According to ML-HSE, AuTe2I (P-62m) has a predicted band gap of 0.03 eV.
At the ML-DD-r²SCANH with spin-orbit coupling level, AlGa2Mg6LiTe9 (Cm) shows a predicted band gap of 1.54 eV.
At the ML-HSE level, BiDyPd2O6 (Fm-3m) (remark: 4f levels left out) shows a predicted band gap of 0.00 eV.
At the ML-HSE level, SnIr3O8 (Pmn2_1) shows a predicted band gap of 0.04 eV.
At the ML-HSE level, MoP2Se2 (P6_3/mmc) shows a predicted band gap of 1.06 eV.
At the ML-HSE level, C16H9MnO6 (P-1) shows a predicted band gap of 3.55 eV.
According to ML-HSE, Nb2Zn2Te5 (P-3m1) has a predicted band gap of 0.00 eV.
According to ML-HSE, Sr4Rb7KP8O28 (P-1) has a predicted band gap of 6.69 eV.
According to ML-HSE, TiCd3Eu8Te12 (P1) has a predicted band gap of 1.05 eV.
According to ML-DD-r²SCANH with spin-orbit coupling, SnSc2Se4 (Cmcm) has a predicted band gap of 1.10 eV.
At the ML-HSE level, SnNi2LaAs (P4/nmm) shows a predicted band gap of 0.00 eV.
At the ML-HSE level, delta-rubidium lead triiodide shows a predicted band gap of 3.17 eV.
According to ML-G0W0 with spin-orbit coupling, ScNi2SbO6 (R3) has a predicted band gap of 4.19 eV.
At the ML-HSE level, RbGePS4 (Pnma) shows a predicted band gap of 3.07 eV.
At the ML-HSE level, LuAgO2 (I-42d) shows a predicted band gap of 2.25 eV.
At the ML-HSE level, SnCuIn2HfC2 (P3m1) shows a predicted band gap of 0.00 eV.
At the ML-HSE level, Zr3Cd2O8 (C2/m) shows a predicted band gap of 4.74 eV.
According to ML-HSE, C6H14Cl4N2O2Fe (P-1) has a predicted band gap of 3.62 eV.
At the ML-HSE level, Zr5HfN3 (Cmmm) shows a predicted band gap of 0.00 eV.
According to ML-HSE, Ga2BaSb2 (R-3m) has a predicted band gap of 0.00 eV.
At the ML-G0W0 with spin-orbit coupling level, Ba3La2MgAu2S8 (I-42d) shows a predicted band gap of 2.75 eV.
At the ML-HSE level, Sc4Ca2Sr12Ge11O42 (P-1) shows a predicted band gap of 5.30 eV.
At the ML-HSE level, TaGaBa4O8 (P1) shows a predicted band gap of 5.11 eV.
According to ML-HSE, Mn17ZrSc (P1) has a predicted band gap of 0.00 eV.